Sr₄Nb₃O₁₀ (001) (I4/mmm, No. 139) was studied in ML-r2SCAN, where its ΔE_NH₂* (r2SCAN) equals -1.01 eV.

Lu₃O₃F₂ (C2/m, No. 12) was studied in ML-HSE06, where its E_form equals -3.67 eV/atom.

Within ML-DD-RSH-CAM, F vacancy in Sr5V3O12F (P63/m) (remark: further charges may be stable) is found to have a (+1/0) donor level above the valence band of 5.69 eV.

Na₂Sr₂Th₂TiN₆ (P2₁/c, No. 14) was studied in ML-r2SCAN, where its optical permittivity ε_opt equals 5.94.

Within ML-HSE06, CsLiZrBr₆ (P-31c, No. 163) is found to have an estimated band gap of 4.14 eV.

the graphite–phosphorene monolayer interface was studied in ML-r2SCAN+rVV10, where its unrelaxed separation energy per unit area equals 0.34 J/m2.

C₁₄H₁₂N₄O₃ (100) (P-1, No. 2) was studied in ML-r2SCAN+rVV10, where its surface energy γ equals 0.13 J/m2.

Fd-3m ZnRh₂O₄(110) on top of C2/m In₂Ge₂O₇(010) was studied in ML-r2SCAN+rVV10 with HSE06 band edges, where its barrier height for holes going from ZnRh₂O₄ to In₂Ge₂O₇ equals 1.79 eV.